Learned estimates of DFT results for materials that may not exist (not calculations)

| formula | space group | functional | remark | top optical phonon [cm-1] |
|---|---|---|---|---|
| Lu6ZrBi6O20 | C2 | ML-HSE06 | without LO-TO splitting | 697 |
| Zn3(TeO3)2Br2 | C2/m, monoclinic | ML-r2SCAN+D4 | without LO-TO splitting | 832 |
| Ca4P2Se | P-42_1m, tetragonal | ML-r2SCAN+rVV10 | without LO-TO splitting | 306 |
| CuCa2TeO6 | C2/c, monoclinic | ML-r2SCAN | without LO-TO splitting | 730 |
| HfTi3Ag16Se16 | P-1, triclinic | ML-r2SCAN+rVV10 | without LO-TO splitting | 307 |
| Ce21Pu2Al4Cu9 | P6_3mc, hexagonal | ML-r2SCAN | without LO-TO splitting | 201 |
| Sr7USn2O12 | P4/nmm | ML-r2SCAN | without LO-TO splitting | 669 |
| Al3GaAg2Se6 | Cm | ML-r2SCAN+rVV10 | without LO-TO splitting | 418 |